ML estimates for known or invented materials (not simulated directly).

With ML-DFT-r2SCAN, we obtain for the interface between Cr$_3$Zr and amorphous Al$_2$O$_3$ (remark: a learned potential made the glass) a work per unit area to separate the interface without relaxation of 3.0 J m-2.
Calculations on BiIn$_2$PO$_8$ (Cmmm) with ML-DFT-r2SCAN yield an E$_{form}$ of -1.6 eV per atom.
Calculations on DyIF2 (P21212) with ML-DFT-r2SCAN yield a hole effective mass of 1.1 m_0.
Calculations on glassy Si$_{0.46}$B$_{0.23}$Al$_{0.18}$Ti$_{0.13}$O$_{0.552}$N$_{0.828}$ with ML-r2SCAN+rVV10 (remark: a learned potential made the glass) yield a formation energy of -1.8 eV per atom.
With ML-DFT-HSE06, we obtain for the N self-interstitial in AcFeN$_2$ (P3$_1$21) (remark: further charges may be stable) a trap level E$_t$ − E$_v$ (0/-) of 1.4 eV.
With ML-r2SCAN+rVV10 with HSE06 band edges, we obtain for a Ru(11$\bar{2}$0) contact to antimonene monolayer (remark: this method failed a lab check) an n-type barrier height of 1.0 eV.
With ML-r2SCAN+rVV10, we obtain for a VN(100) contact to ZrNCl monolayer an energy per unit area to separate the interface into unrelaxed slabs of 0.5 J m-2.
Calculations on Au$_4$Cd$_3$Si (I4/mmm) with ML-DFT-HSE06 yield an estimated band gap of 0.0 eV.